Estimates for ideal, clean interfaces

Compound  Functional  Remark  Work of separation [J/m²]
WS$_{2}$ (0001)/Ba$_{2}$HfS$_{4}$ (110) interface  ML-predicted r2SCAN+rVV10  -  0.21
Rb$_{2}$SnCl$_{6}$ (100)/RbAlF$_{4}$ (111) interface  ML-predicted r2SCAN+rVV10  -  0.41
PdCoO$_{2}$ (01$\bar{1}$2)/PrOI (001) interface  ML-predicted r2SCAN+rVV10  this method failed a lab check: work of separation  0.33
ZnGa$_{2}$Te$_{4}$ (100)/SnF$_{4}$ (001) interface  ML-predicted r2SCAN+rVV10  -  0.21
CoPt (101)/PdS$_{2}$ (001) interface  ML-predicted r2SCAN+rVV10  this method failed a lab check: work of separation  1.23
HoTl (111)/InGaSb$_{2}$ (100) [zincblende (110)] interface  ML-predicted r2SCAN+rVV10  this method failed a lab check: work of separation  1.68
Pd(111) on HfO2(001) (tetragonal zirconia structure)  ML-predicted r2SCAN+rVV10  this method failed a lab check: a work of adhesion's change between two substrates  1.32
R-3m Ba3As2O8(01-12) on P4/nmm Bi2OS2(001)  ML-predicted r2SCAN+rVV10  -  0.47
Y$_{2}$BiO$_{2}$ (001)/YIr$_{2}$ (110) interface  ML-predicted r2SCAN+rVV10  -  2.86
ZrGe$_{2}$ (001)/K$_{2}$SO$_{4}$ (001) interface  ML-predicted r2SCAN+rVV10  this method failed a lab check: work of separation  0.66
Ba$_{3}$MgNb$_{2}$O$_{9}$ (11$\bar{2}$0)/Sr$_{2}$SnS$_{4}$ (100) interface  ML-predicted r2SCAN+rVV10  -  0.91
LaB$_{6}$ (111)/Ta$_{5}$Si$_{3}$ (101) interface  ML-predicted r2SCAN+rVV10  -  3.03
Pt$_{2}$B (0001)/Cu$_{3}$Al (001) interface  ML-predicted r2SCAN+rVV10  -  3.79
Pm (0001)/MoP$_{2}$ (021) interface  ML-predicted r2SCAN+rVV10  -  2.87
HfSi$_{2}$ (010)/YSe (100) interface  ML-predicted r2SCAN+rVV10  -  1.99
YSe (100)/KO (111) interface  ML-predicted r2SCAN+rVV10  this method failed a lab check: work of separation  0.28
SrNb$_{4}$O$_{6}$ (001)/InGaAs$_{2}$ (001) [zincblende (100)] interface  ML-predicted r2SCAN+rVV10  this method failed a lab check: work of separation  1.28
Mo$_{5}$Si$_{3}$ (101)/Ta$_{2}$O$_{5}$ (100) interface  ML-predicted r2SCAN+rVV10  this method failed a lab check: work of separation  1.81
Pm-3m BaSnO3(100) on Fm-3m LaP(100)  ML-predicted r2SCAN+rVV10  -  2.76
Cu(001) on LaGaO3(010) (orthorhombic perovskite structure)  ML-predicted r2SCAN+rVV10  this method failed a lab check: a work of adhesion's change between two substrates  1.93
VNi$_{3}$ (001)/GaGeTe (0001) interface  ML-predicted r2SCAN+rVV10  this method failed a lab check: work of separation  1.31
TaNi$_{3}$ (010)/PbF$_{4}$ (001) interface  ML-predicted r2SCAN+rVV10  this method failed a lab check: work of separation  6.22
Be(0001) on B-ended ZrB2(0001) (aluminium diboride structure)  ML-predicted r2SCAN+rVV10  this method has passed no lab check, and failed one on pairs that react  3.97
P63mc Ru7B3(10-10) on Fm-3m Pt(111)  ML-predicted r2SCAN+rVV10  -  4.23
P6/mmm ScB2(10-11) on P-3m1 Ti2O(0001)  ML-predicted r2SCAN+rVV10  -  3.78
TiAl (101) bonded to MgWO$_{4}$ ($\bar{1}$11)  ML-predicted r2SCAN+rVV10  this method failed a lab check: a work of adhesion's change between two substrates  1.61
WP$_{2}$ (010)/MgGeN$_{2}$ (100) interface  ML-predicted r2SCAN+rVV10  this method failed a lab check: work of separation  2.36
Fm-3m Pd(110) on Cmcm YGe3(010)  ML-predicted r2SCAN+rVV10  -  4.7
Pm-3m ThRh3(111) on Cmcm CaSO4(010)  ML-predicted r2SCAN+rVV10  this method failed a lab check: work of separation  0.68
AlTi$_{4}$N$_{3}$ (0001)/Ir$_{2}$Si (001) interface  ML-predicted r2SCAN+rVV10  -  5.5
Tm$_{2}$O$_{2}$S (0001)/InGaN$_{2}$ (010) [wurtzite (10-10)] interface  ML-predicted r2SCAN+rVV10  -  1.68
Fd-3m YPt2(111) on Fm-3m Rh(110)  ML-predicted r2SCAN+rVV10  -  4.42